Machine-learning estimates for materials that may not exist (not calculations).

Ta$_{2}$Ti$_{2}$B$_{12}$WC (#156) | ML-r²SCAN | lowest plasmon 23 eV
PuSc7Ti7Se30 (P2/m) | ML-r²SCAN+rVV10 | lowest plasmon 18 eV
Ba2Pt3AgSn4 (P-4m2) | ML-r²SCAN | lowest plasmon 11 eV
ScTi$_{4}$In$_{5}$ (#123) | ML-r²SCAN | lowest plasmon 14 eV